# Predictions of a model fitted to DFT for materials that may not exist (not calculations)

[ML-DFT (r2SCAN)] Y7V8MoO32 (C2), at 300 K: κ_L (isotopically pure) = 3.9 W/mK
[ML-DFT (r2SCAN)] Y3NbO7 (R-3m), at 300 K: κ_L (isotopically pure) = 2.32 W/mK
[ML-DFT (r2SCAN)] Cs2Na2TiGeO6 (C2/c), at 300 K: κ_L (isotopically pure) = 1.28 W/mK
[ML-r2SCAN+rVV10] Cl6Mg2Zn (P-31m, trigonal), temperature: 300: isotopically pure average lattice thermal conductivity at 300 K (r2SCAN, BTE) = 2.98 W/mK
[ML-DFT (r2SCAN)] B6BiS9SbTe3 (R3, rhombohedral), temp. 300 K: κ_L (isotopically pure) = 1.40 W/mK
[ML-DFT (r2SCAN)] CeCoSO6 (P6322), temperature: 300: isotopically pure average lattice thermal conductivity at 300 K (r2SCAN, BTE) = 9.0 W/mK
[ML-DFT (r2SCAN)] Al4Ca2Er2O11 (Cm, monoclinic): isotopically pure average lattice thermal conductivity at 300 K (r2SCAN, BTE) = 3.3 W/mK
[ML-DFT (r2SCAN)] As8Cs8KYZr3 (C2, monoclinic): isotopically pure average lattice thermal conductivity at 300 K (r2SCAN, BTE) = 0.38 W/mK
[ML-r2SCAN+rVV10] Cu2MgS4Sn (I-42m, tetragonal): isotopically pure average lattice thermal conductivity at 300 K (r2SCAN, BTE) = 6.1 W/mK
[ML-DFT (r2SCAN)] LiS4ScZn2 (P-3m1, trigonal): isotopically pure average lattice thermal conductivity at 300 K (r2SCAN, BTE) = 5.4 W/mK
[ML-DFT (r2SCAN)] AlBaFTe2 (P21/m, monoclinic), temp. 300 K: κ_L (isotopically pure) = 1.68 W/mK
[ML-r2SCAN+rVV10] Ag2MgS4Si (I-4, tetragonal): isotopically pure average lattice thermal conductivity at 300 K (r2SCAN, BTE) = 0.66 W/mK
[ML-r2SCAN+rVV10] Na2Re3S6 (C2/c): isotopically pure average lattice thermal conductivity at 300 K (r2SCAN, BTE) = 2.59 W/mK
[ML-DFT (r2SCAN)] As2CuO7Sr (P21/c, monoclinic), temp. 300 K: κ_L (isotopically pure) = 2.59 W/mK
[ML-DFT (r2SCAN)] N11P6Rb3 (Pm, monoclinic): isotopically pure average lattice thermal conductivity at 300 K (r2SCAN, BTE) = 5.9 W/mK
[ML-DFT (r2SCAN)] BaCaTa2O7 (Immm), temperature: 300: isotopically pure average lattice thermal conductivity at 300 K (r2SCAN, BTE) = 3.9 W/mK
[ML-DFT (r2SCAN)] CaCr2S4 (Pmmn, orthorhombic), temp. 300 K: κ_L (isotopically pure) = 8.2 W/mK
[ML-DFT (r2SCAN)] AgGeHgNiS4 (I-4, tetragonal), temp. 300 K: κ_L (isotopically pure) = 0.74 W/mK
[ML-r2SCAN+rVV10] Cl14Cs6KLi3 (P1, triclinic), temperature: 300: isotopically pure average lattice thermal conductivity at 300 K (r2SCAN, BTE) = 0.36 W/mK
[ML-r2SCAN+rVV10] K2O5S2 (P42/mmc, tetragonal), temp. 300 K: κ_L (isotopically pure) = 1.08 W/mK
[ML-DFT (r2SCAN)] NbO(AsO4) (P43212), at 300 K: κ_L (isotopically pure) = 5.1 W/mK
[ML-DFT (r2SCAN)] AlN2Rh (R-3m, rhombohedral), temperature: 300: isotopically pure average lattice thermal conductivity at 300 K (r2SCAN, BTE) = 70 W/mK
[ML-DFT (r2SCAN)] CuF6Pd2 (Pbcn, orthorhombic), temp. 300 K: κ_L (isotopically pure) = 3.6 W/mK
[ML-DFT (r2SCAN)] Al2Ba4F4MnS6 (Cmce, orthorhombic), temp. 300 K: κ_L (isotopically pure) = 1.44 W/mK
[ML-r2SCAN+U] CoFe2O8RhSe8Te4 (P3, trigonal), temp. 300 K: κ_L (isotopically pure) = 1.54 W/mK
[ML-DFT (r2SCAN)] ZnC6O3NH14Cl (P-1, triclinic): isotopically pure average lattice thermal conductivity at 300 K (r2SCAN, BTE) = 1.42 W/mK
[ML-DFT (r2SCAN)] BaLiN (P63/mmc, hexagonal), temp. 300 K: κ_L (isotopically pure) = 4.1 W/mK
[ML-DFT (r2SCAN)] SrGaON (Pca21): isotopically pure average lattice thermal conductivity at 300 K (r2SCAN, BTE) = 4.2 W/mK
[ML-DFT (r2SCAN)] PbP2O4 (Ama2): isotopically pure average lattice thermal conductivity at 300 K (r2SCAN, BTE) = 1.37 W/mK
[ML-r2SCAN+U] CaFeGeO12Sb3 (R3c, rhombohedral), temp. 300 K: κ_L (isotopically pure) = 9.2 W/mK
[ML-r2SCAN+U] Ni2O37S2W10 (I41md, tetragonal), temp. 300 K: κ_L (isotopically pure) = 4.2 W/mK
[ML-r2SCAN+rVV10] S8Sn2Zr3 (C2/m, monoclinic): isotopically pure average lattice thermal conductivity at 300 K (r2SCAN, BTE) = 1.37 W/mK